Estimates, from a fitted model

For each compound: ML-estimated direct gap [eV]; ML-estimated enthalpy of formation ΔH_f [eV/atom]; ML-estimated volume per atom [Å³]; ML-estimated θ_D [K]
SnIBr, 2.55 -0.66 33.7 123
NbAg3Se4, 2.43 -0.45 27.5 159
Nb₄Rb₂S₁₁, 1.46 -1.15 24.2 218
B2Se3 (Pnma), 2.56 -0.22 22.3 202
Al₀.₅₈Ga₀.₄₂As, 2.18 -0.53 22.7 361
La₀.₉₂Fe₀.₀₈AlO₃, 3.65 -3.63 10.89 581
CaCeO3, 3.83 -3.56 14.64 452
Ge₀.₄Ca₀.₆S, 2.64 -1.53 23.1 333
PtLi₂P₂, 0.90 -0.74 15.02 313
Mg₃SbP, 1.99 -0.66 22.9 324
ScSm₁₂S₉N₇, 2.08 -2.13 21.0 301
ScKSiSe₄ (P2₁2₁2₁), 2.41 -1.32 27.0 200
ordered Ba₁.₂₅Sr₀.₇₅Si, 0.50 -0.41 36.0 191
GaLaN₂, 3.32 -1.14 14.50 422
Si₀.₀₈₄Sn₀.₀₂₅Ge₀.₈₃₇₅Te₀.₀₅₃₅, 0.89 -0.02 23.2 318
Ru₀.₁₅V₀.₈₅O₁.₀₂, 0.94 -2.20 10.12 552
Na1.44Rh0.96Ti0.56O4, 1.01 -1.85 11.48 424
PdRb₂O₂, 2.74 -1.21 18.30 272
Ag₃Ga₁₆TlS₂₆, 3.08 -0.83 22.0 272
In5Cu0.76Ag0.24S8, 1.67 -0.69 22.5 255
Sc₂SrSe₄, 2.01 -2.04 24.4 273
EuSe₃, 0.91 -1.23 25.4 191
CeFeGeTe5, 0.54 -0.67 28.6 179
HfSeS, 2.17 -1.63 23.6 209
ZnFe4Te7, 0.38 -0.23 22.9 238
C9O4BN2Se2, 3.35 -0.13 16.14 214
KN, 1.91 -0.13 21.9 258
Zn₀.₂₄Cd₀.₇₆In₂Se₄, 1.75 -0.68 27.8 191
BiS₀.₉₈Se₀.₀₂I (Pnma), 1.63 -0.40 30.0 137
ScInS3, 2.85 -1.45 22.6 268
Al4Cd2Sc2Sb4S5, 1.54 -0.93 24.3 249
SrMn₁.₉Cr₀.₁BiO₆, 1.59 -2.12 12.08 402